Machine-learning estimates, not calculations

| formula | symmetry | system | theory | remark | result |
|---|---|---|---|---|---|
| bromellite (BeO) | - | nearest-neighbor pair of Te at an O site and Cl substituting for O | surrogate HSE06 | shallow levels aren't counted | -1/-3 ionization level above the VBM 9.32 eV |
| monoclinic HfO2 | P21/c | nearest-neighbour pair of an extra C atom between lattice sites and the W_Hf substitutional defect | ML-HSE06 | - | association energy for W_Hf(-1) + C_i(-2) → W_Hf–C_i(-3) 0.69 eV |
| c-Si | - | complex of Sn on the Si site and interstitial Mn | ML-HSE06 | shallow levels aren't counted | E(+1/0) − E_VBM 1.03 eV |
| bixbyite In2O3 | - | Hf on In's site next to W on In's site | ML-predicted HSE06 | - | binding energy (positive if they attract) (between neutral defects) -0.53 eV |